# Output of a DFT surrogate for real and hypothetical materials (not calculations)

We ran ML-r2SCAN with spin–orbit coupling on BeCaH4 (I41/amd, #141) and found that its conduction spin splitting is 0.0 meV.